Estimates for ideal, clean interfaces

| Formula | Theory | Remark | Work of separation W_sep [J m⁻²] |
|---|---|---|---|
| Nb2Se3 (10-1) (P21/m)/LaNbO4 (110) (C2/c) interface | ML-estimated r2SCAN+rVV10 | this method failed a lab check: work of separation | 0.7 |
| I-42m Cu2HgGeS4(103) on R-3m Ba2PCl(0001) | ML-estimated r2SCAN+rVV10 | - | 0.6 |
| In(101) on TiSi2(111) (C49 structure) | ML-estimated r2SCAN+rVV10 | this method has passed no lab check, and failed one on pairs that react | 1.3 |
| Sn (100) coating on Re-terminated ReB2 (0001) (rhenium diboride structure) | ML-estimated r2SCAN+rVV10 | this method has passed no lab check, and failed one on pairs that react | 3.1 |
| TaB (001) (Cmcm)/SrPd2 (110) (Fd-3m) interface | ML-estimated r2SCAN+rVV10 | - | 3.5 |
| CoSi (100) (P213)/NbB (010) (Cmcm) interface | ML-estimated r2SCAN+rVV10 | - | 4.2 |
| HfGe2 (010) (Cmcm)/NaCl (100) (Fm-3m) interface | ML-estimated r2SCAN+rVV10 | this method failed a lab check: work of separation | 0.3 |
| Im-3m Nb(100) on P4/mcc TaTe4(100) | ML-estimated r2SCAN+rVV10 | - | 2.8 |
| Si3Ge (112) (P-4m2) [diamond structure (110)]/RuSb2 (110) (Pnnm) interface | ML-estimated r2SCAN+rVV10 | - | 1.6 |
| BaZnF4 (010) (Cmc21)/TlInTe2 (110) (I4/mcm) interface | ML-estimated r2SCAN+rVV10 | - | 0.4 |
| Pb (111) coating on LiCl (110) (rock salt structure) | ML-estimated r2SCAN+rVV10 | this method failed a lab check: a work of adhesion's change between two substrates | 0.3 |
| TaB2 (10-11) (P6/mmm)/YAlO3 (001) (Pnma) interface | ML-estimated r2SCAN+rVV10 | this method failed a lab check: work of separation | 1.6 |
| Ca(111) on Li2SiO3(100) (lithium metasilicate structure) | ML-estimated r2SCAN+rVV10 | this method failed a lab check: a work of adhesion's change between two substrates | 0.6 |
| CdO (100) (Fm-3m)/XeF2 (101) (I4/mmm) interface | ML-estimated r2SCAN+rVV10 | - | 0.4 |
| Mo3Te4 (10-11) (R-3)/NbN (100) (Fm-3m) interface | ML-estimated r2SCAN+rVV10 | - | 1.2 |
| Pb (100) (Fm-3m)/Al2O3 (01-12) (R-3c) interface | ML-estimated r2SCAN+rVV10 | this method failed a lab check: work of separation | 0.6 |